Learned estimates of DFT results for possibly hypothetical materials

With ML-r²SCAN+rVV10 with HSE06 band edges, we obtain for Bi2OS2(001) on Ca3BiN(100) a valence band discontinuity ΔEv (positive if higher in the film) of -1.72 eV.

Calculations on TlBiS2(0001) on AlP(111)A with ML-r²SCAN+rVV10 with HSE06 band edges yield a valence band discontinuity ΔEv (positive if higher in the film) of 0.40 eV.

Calculations on NaLuS2(0001) on AlInAs2(001) [zincblende (100)] with ML-r²SCAN+rVV10 with HSE06 band edges yield a valence band discontinuity ΔEv (positive if higher in the film) of -1.50 eV.

Calculations on SiO2(101) [P41212] on Bi2Se3O10(100) with ML-r²SCAN+rVV10 with HSE06 band edges yield a valence band discontinuity ΔEv (positive if higher in the film) of -0.93 eV.

With ML-r²SCAN+rVV10 with HSE06 band edges, we obtain for RuP2(101) on GaP(110) a valence band discontinuity ΔEv (positive if higher in the film) of 0.28 eV.

Calculations on Fm-3m BaS(100) on Fd-3m La2Zr2O7(110) with ML-r²SCAN+rVV10 with HSE06 band edges yield a valence band discontinuity ΔEv (positive if higher in the film) of 1.67 eV.

With ML-r²SCAN+rVV10 with HSE06 band edges, we obtain for BaCO3(101) on SiC2N4(111) a valence band discontinuity ΔEv (positive if higher in the film) of -0.68 eV.

Calculations on F-43m CdS(110) on Pna21 ZnGeN2(010) with ML-r²SCAN+rVV10 with HSE06 band edges yield a valence band discontinuity ΔEv (positive if higher in the film) of 0.27 eV.